Machine-learning estimates for materials that may not exist:

[ML-DFT (r2SCAN)] CrSnAl2 in No. 123: intraband plasma frequency = 5.4 eV
[ML-DFT (r2SCAN)] YSc5Pt6 in No. 194: intraband plasma frequency = 3.7 eV
[ML-DFT (r2SCAN)] Ca4PtN in No. 15: intraband plasma frequency = 2.4 eV
[ML-DFT (r2SCAN)] V12Ge3Bi in I4/mmm: intraband plasma frequency = 2.1 eV
[ML-DFT (r2SCAN)] Li6Ga4Co3B3Pd9 in Cmcm: intraband plasma frequency = 2.8 eV
[ML-DFT (r2SCAN)] C15 SrIr2: intraband plasma frequency = 3.6 eV
[ML-DFT (r2SCAN)] HfFeCoGe2 in No. 14: intraband plasma frequency = 1.8 eV
[ML-DFT (r2SCAN)] SiPIrPt in No. 14: intraband plasma frequency = 3.2 eV
[ML-DFT (r2SCAN)] Ba2Zr5Cu2Sb4O7 in No. 221: intraband plasma frequency = 2.2 eV
[ML-DFT (r2SCAN)] MgNi4Sb2 in No. 140: intraband plasma frequency = 3.7 eV
[ML-DFT (r2SCAN)] NaAl3NiPd2I5 in I4/mmm: intraband plasma frequency = 2.3 eV
[ML-DFT (r2SCAN)] Sm2MgGa9CoCuRu in No. 47: intraband plasma frequency = 3.4 eV